Formula, Functional, Remark, Formation energy [eV/atom]
amorphous Mg44Ge42Ta10Al4 oxide, ML-DFT (r2SCAN), a learned potential made the glass, -2.56